Machine-learning estimates, not calculations

HfZrO4 (Pc), Se_O-Na_i pair, an ordered alloy / surrogate HSE06 / E_B (neutral) 0.26 eV
β-Ga2O3, S on O's site next to Sr on Ga's site / ML-HSE06 / defect-pair binding energy for S_O(+2) + Sr_Ga(-1) → S_O–Sr_Ga(+1) 1.1 eV
zinc-blende InP, Mg on In's site next to interstitial Co / ML-HSE06 / energy released by the reaction Mg_In(-1) + Co_i(+1) → Mg_In–Co_i(0) 0.52 eV
4H-SiC, Ga on C's site next to interstitial F / ML-predicted HSE06 (remark: shallow levels aren't counted) / +1/0 level relative to the VBM 1.04 eV
2H-MoS2 (P63/mmc), S vacancy beside Na on the Mo site / ML-predicted HSE06 / binding energy at E_F = the conduction band's bottom 0.24 eV
diamond cubic Si (Fd-3m), interstitial Na next to interstitial Na / ML-predicted HSE06 (remark: shallow levels aren't counted) / transition level above valence band (+2/0) 0.98 eV
monoclinic HfO2, lithium on the hafnium site beside calcium replacing a hafnium atom / ML-estimated HSE06 / association energy for Ca_Hf(0) + Li_Hf(-1) → Ca_Hf–Li_Hf(-1) 1.34 eV
monoclinic ZrO2, first-neighbour pair formed by C on the O sublattice and one Be atom in place of a host Zr atom / ML-estimated HSE06 (remark: shallow levels aren't counted) / transition level above valence band (0/-4) 3.88 eV
zinc-blende GaP (F-43m), Mn_Ga-Cl_i complex / surrogate HSE06 (remark: shallow levels aren't counted) / thermodynamic charge transition level (+1/0) from the valence band 0.37 eV
zinc-blende CdTe, S on the Te site paired with a Te vacancy in charge state 0 / ML-predicted r2SCAN / migration barrier 1.59 eV
zinc-blende AlAs, Mg on Al's site next to Sc on Al's site / ML-estimated HSE06 / binding energy associated with Mg_Al(-1) + Sc_Al(0) → Mg_Al–Sc_Al(-1) 0.01 eV
C (Fd-3m), single Cr interstitial next to a vacant C site / ML-predicted HSE06 (remark: shallow levels aren't counted) / thermodynamic -1/-2 level above the valence band 5.21 eV